ML estimates

FrMg4Sb3 (P4/mmm) by ML-r2SCAN -> estimated band gap 1.23 eV
MnCd4P6Se8 (R3m) by ML-r²SCAN+rVV10 -> estimated band gap 1.39 eV
Ga3SiPTeO2 (P3m1) by ML-HSE06 -> estimated band gap 0.74 eV
CaGdLuO4 (Pnma), Ta replacing Gd, optimal growth conditions for forming the defect by ML-r²SCAN with HSE06 band edges (remark: further charges may be stable) -> formation energy with Fermi level in mid gap -0.79 eV
ML WSSe (S side down) contacted by TaC(100) by ML-r²SCAN+rVV10 -> unrelaxed work of separation 0.67 J/m²
Y4C3 (I-43d), Ni replacing Y by ML-HSE06 (remark: further charges may be stable) -> transition level above valence band (0/-1) 0.00 eV
CaYIn6CuS10 (P21) by ML-r2SCAN -> hole mass 2.10 m_e
RhSc/ZrO2 by ML-r2SCAN (remark: a learned potential made the glass; this method failed a lab check) -> effective work function 3.72 eV
tantalum(IV) chloride (TaCl4) (C2/m), (20-1)-oriented surface, from the bulk band edges by ML-r²SCAN+rVV10 -> ionization potential 6.36 eV
Sb(0001) on MgTiO3(10−14) (ilmenite structure) by ML-r²SCAN+rVV10 with HSE06 band edges -> electron barrier 1.38 eV
AlP(111)A [F-43m] with a SrF2(111) [Fm-3m] overlayer by ML-r²SCAN+rVV10 with HSE06 band edges -> valence offset (film less substrate) -5.74 eV
Ac2Si (P-62m) by ML-r2SCAN -> plasma frequency 2.04 eV
amorphous SiO2/HfO2 with a mixed-oxide dipole layer (75% Pr, 25% Dy) by ML-r2SCAN (remark: a learned potential made the glass; this method failed a lab check; the HfO2 is largely crystalline) -> threshold shift -0.564 V
amorphous Sc54Nb32Si14 oxide by ML-r²SCAN+rVV10 (remark: a learned potential made the glass) -> Young's modulus 105 GPa
Y2MoO5(O2) (P21), paired Mo-on-O and O-on-Mo antisites, charge: 0 by ML-r²SCAN+rVV10 -> energy to exchange two nearby atoms 8.44 eV
Eu2GeAs2(011) surface (P21/c) by ML-r²SCAN+rVV10 -> surface energy 0.84 J/m²
Co(0001) on In2O3(0001) (corundum structure) by ML-r²SCAN+rVV10 with HSE06 band edges -> electron barrier -0.25 eV
ScSe3O9 (Cc) by ML-r2SCAN -> mean electron effective mass 11.0 electron masses
LiMgAlGe2Pd5(010) surface (Cmmm) by ML-r2SCAN -> work function 4.21 eV
NdYCoC6N7 (C2/c) by ML-r2SCAN -> mean electron effective mass 1.98 electron masses
LaSb(100) [Fm-3m]/GeS(100) [Pnma] stack by ML-r²SCAN+rVV10 with HSE06 band edges (remark: this method failed a lab check) -> electron barrier 0.78 eV
Na2SnSe3 (Ccce) by ML-r²SCAN+rVV10 -> shear modulus 10.4 GPa
wolfram (W), Zn as a dilute alloying solute by ML-r2SCAN -> heat of solution from its element 1.23 eV
Hf3InO (Cmcm) by ML-r2SCAN -> mean linear thermal expansion at 300 K 8.2 ppm/K